Estimates, from a fitted model

Columns: ML-estimated formation energy [eV/atom]; ML-estimated atomic volume Ω [Å³ per atom]; ML-estimated thermal conductivity k [W/m·K]; ML-estimated bulk modulus [GPa]; ML-estimated Debye temperature [K]
Eu3GaAs4 -1.13, 26.3, 1.53, 51, 223
monoclinic CuPt$_{3}$Yb (C2/m, no. 12) -0.66, 16.30, 28.7, 180, 236
Nb3O7 -2.80, 14.07, 3.53, 130, 427
orthorhombic NdZr$_{3}$N$_{5}$ (P2$_{1}$2$_{1}$2$_{1}$, no. 19) -1.82, 13.12, 4.30, 180, 531
CrCu 0.10, 12.59, 53, 140, 426
Na4Ga2FeAsO9 -1.99, 13.48, 2.45, 74, 397
tetragonal Sn$_{0.8}$Co$_{0.2}$O$_{2}$ (P4$_{2}$/mnm, no. 136) -1.82, 11.32, 18.0, 210, 534
WAl$_{1.6}$Zn$_{0.4}$ -0.18, 14.97, 19.5, 180, 434
Ca2Mg6Ge6B9 -0.28, 14.40, 12.0, 90, 535
BaOs$_{0.1}$Rh$_{1.9}$ -0.21, 20.4, 8.2, 100, 167
HgSe0.97S0.03 -0.23, 28.0, 0.99, 54, 146
AlPdCo$_{2}$ -0.37, 12.67, 72, 180, 388
K$_{3}$HS -0.90, 27.0, 2.01, 20, 270
sodium lutetium tetrafluoride -3.97, 12.54, 3.97, 77, 344
orthorhombic OsBr$_{2}$O (Immm, no. 71) -0.62, 21.3, 3.35, 38, 179
Al$_{5}$S -0.28, 19.14, 18.7, 71, 447
ZrSn -0.69, 22.4, 13.5, 100, 294
Nb$_{2}$Si$_{5}$ -0.50, 14.55, 24.4, 180, 683
Ni$_{3}$O$_{2}$ -0.86, 9.81, 29.5, 180, 460
Sn$_{3}$La$_{5}$ -0.79, 33.4, 1.25, 49, 195
W$_{2}$Cu$_{4}$Sc$_{2}$Se$_{11}$ -0.74, 23.2, 1.66, 32, 193
cubic Co$_{2.9}$Ni$_{0.1}$O$_{4}$ (Fd$\bar{3}$m, no. 227) -1.36, 9.40, 9.8, 220, 518
WY$_{2}$Rb$_{2}$Br$_{12}$ -1.69, 33.9, 0.59, 12, 121
NF$_{5}$ -0.68, 13.42, 1.50, 5.7, 170